Surrogate-model predictions

crystal, functional, remark, result
cubic MgPd(100)/tetragonal RbAlF4(001) interface, estimated r2SCAN+rVV10, this method failed a lab check: work of separation, ideal work of separation (W_sep) 0.21 J m-2
cubic PtIn2(111)/cubic HfB12(111) interface, estimated r2SCAN+rVV10, -, ideal work of separation (W_sep) 2.06 J m-2
orthorhombic ScGe2(021)/hexagonal NbN(10-10) interface, estimated r2SCAN+rVV10, -, ideal work of separation (W_sep) 1.64 J m-2
Pm-3m Ti3AlN(100) on Fm-3m Th(111), estimated r2SCAN+rVV10, -, ideal work of separation (W_sep) 2.48 J m-2
Nb(110)/WSi2(101) interface, estimated r2SCAN+rVV10, "this method has passed no lab check, and failed one on pairs that react", separation work 4.19 J m-2
cubic Fe3Si(111)/cubic MgPd(111) interface, estimated r2SCAN+rVV10, -, ideal work of separation (W_sep) 2.99 J m-2
tetragonal TaRu(110)/hexagonal Sr(10-10) interface, estimated r2SCAN+rVV10, -, ideal work of separation (W_sep) 2.15 J m-2
NiAl(110) on TiO2-ended BaTiO3(001) (cubic perovskite structure), estimated r2SCAN+rVV10, this method failed a lab check: a work of adhesion's change between two substrates, separation work 1.62 J m-2
cubic CoSi(100)/hexagonal LaGa2(0001) interface, estimated r2SCAN+rVV10, -, ideal work of separation (W_sep) 2.78 J m-2
Ca(111)/NbO(110) interface, estimated r2SCAN+rVV10, "this method has passed no lab check, and failed one on pairs that react", separation work 2.38 J m-2
Pm-3m PrB6(111) on P-6m2 MoP(0001), estimated r2SCAN+rVV10, -, ideal work of separation (W_sep) 3.71 J m-2
Al(111) on PbWO4(001) (scheelite structure), estimated r2SCAN+rVV10, this method failed a lab check: a work of adhesion's change between two substrates, separation work 0.95 J m-2
Fm-3m CoSi2(111) on Pm-3m Ba3SnO(100), estimated r2SCAN+rVV10, -, ideal work of separation (W_sep) 1.88 J m-2
rhombohedral RbSmSe2(10-14)/rhombohedral B(10-11) interface, estimated r2SCAN+rVV10, -, ideal work of separation (W_sep) 1.51 J m-2
hexagonal TaS2(0001)/orthorhombic Y3Ge5(001) interface, estimated r2SCAN+rVV10, -, ideal work of separation (W_sep) 0.86 J m-2
P42/mnm ZnF2(100) on Fm-3m NaBr(100), estimated r2SCAN+rVV10, -, ideal work of separation (W_sep) 0.36 J m-2
trigonal AgScSe2(10-12)/SnSe(100) [Pnma] interface, estimated r2SCAN+rVV10, -, ideal work of separation (W_sep) 0.34 J m-2
orthorhombic LaRh(010)/cubic MgAg(110) interface, estimated r2SCAN+rVV10, -, ideal work of separation (W_sep) 1.46 J m-2
cubic SrTl(111)/rhombohedral Sr3V2O8(0001) interface, estimated r2SCAN+rVV10, this method failed a lab check: work of separation, ideal work of separation (W_sep) 1.46 J m-2
rhombohedral PtCoO2(01-12)/cubic LaS(100) interface, estimated r2SCAN+rVV10, -, ideal work of separation (W_sep) 2.6 J m-2
cubic YZn(110)/rhombohedral BaTiF6(10-10) interface, estimated r2SCAN+rVV10, this method failed a lab check: work of separation, ideal work of separation (W_sep) 1.01 J m-2
hexagonal Ru(0001)/rhombohedral NaNO3(0001) interface, estimated r2SCAN+rVV10, this method failed a lab check: work of separation, ideal work of separation (W_sep) 0.82 J m-2
cubic ZrCoBi(110)/cubic ScPdSb(100) interface, estimated r2SCAN+rVV10, -, ideal work of separation (W_sep) 1.75 J m-2
hexagonal SrPd5(10-10)/tetragonal In(110) interface, estimated r2SCAN+rVV10, -, ideal work of separation (W_sep) 3.44 J m-2